Learned estimates of DFT results:

Task: estimate the ML-r2SCAN+rVV10 result for AlInTe2Pt2 [Pm].
Answer: bulk modulus 97 GPa